Rough figures, taken from calculations and perturbed at random

With approximate r2SCAN meta-GGA, we obtain for Ti migration by the interstitial mechanism in WS2 [P63/mmc] (bulk 2H, charge +1, unpaired electrons: 3) a migration barrier (within the (0 0 1) plane) of 0.44 eV.

With approximate r2SCAN meta-GGA, we obtain for Mn migration by the interstitial mechanism in Sc2O3 [Ia-3] (bixbyite, charge +3, unpaired electrons: 4) a migration barrier (in all three dimensions) of 1.19 eV.

With approximate HSE06 hybrid DFT, we obtain for migration of the La_Ge–V_Ge pair in rutile germanium dioxide (5- charge state) a migration barrier (along [0 0 1]) of 3.14 eV.

With approximate r2SCAN meta-GGA, we obtain for Te migration by the vacancy mechanism in BAs [F-43m] (zinc-blende, on As's site, paired with a vacancy of As, charge -2) (remark: In r2SCAN the search met a form with two or more host atoms on other elements' sites, 8.0 eV under the path's top; The r2SCAN search in 64 sites also met a path whose top is at only about 7.8 eV; The program warned of excitonic_instability at the lowest form or on the highest hop, so an electronic state may not be the lowest) a migration barrier (in all three dimensions) of 9.02 eV.

With approximate HSE06 hybrid DFT, we obtain for migration of the Pd interstitial in 3C-silicon carbide (1+ charge state, unpaired electrons: 1) a migration barrier (in all three dimensions) of 2.25 eV.

Calculations on Ag migration by the interstitial mechanism in TiO2 [P42/mnm] (rutile, charge +1) with approximate r2SCAN meta-GGA yield a migration barrier (along [0 0 1]) of 0.35 eV.

Calculations on C migration by the vacancy mechanism in HfO2 [Pca21] (polar orthorhombic, on O's site, paired with a vacancy of O, charge 0) with approximate r2SCAN meta-GGA yield a migration barrier (along [0 0 1]) of 1.15 eV.

With approximate r2SCAN meta-GGA, we obtain for migration of the Zr_Ti–V_Ti pair in rock salt titanium carbide (remark: The C atoms round a vacancy of Ti can bond to each other in many ways, of which a search meets only some) a migration barrier (in all three dimensions) of 4.93 eV.

Calculations on migration of the Ga interstitial in monoclinic zirconia (3+ charge state) with approximate r2SCAN meta-GGA yield a migration barrier (within the (1 0 0) plane) of 2.12 eV.

With approximate r2SCAN meta-GGA, we obtain for Si migration by the interstitial mechanism in YOF [R-3m] (rhombohedral, charge +4) (remark: In r2SCAN a form with the displaced host atom further from the guest, or the host further rearranged, lies up to 0.3 eV below the lowest compact form; In r2SCAN the search met a form with two or more host atoms on other elements' sites, 2.6 eV under the path's top; The r2SCAN search in 96 sites also met a path whose top is at only about 1.6 eV; The lowest form's or the saddle's largest moves, in the smaller cell and then in HSE06, add up to over 0.8 Å, so HSE06's value is less sure) a migration barrier (within the (0 0 1) plane) of 2.49 eV.

Calculations on migration of the Al interstitial in β-silicon nitride (1+ charge state) with approximate HSE06 hybrid DFT yield a migration barrier (along [0 0 1]) of 0.44 eV.

With approximate r2SCAN meta-GGA, we obtain for migration of the K interstitial in bulk 2H-molybdenum disulfide (1+ charge state) (remark: r2SCAN's barrier changed by -0.35 eV from the smaller supercell to the larger, so it may not be converged in the cell's size) a migration barrier (within the (0 0 1) plane) of 1.29 eV.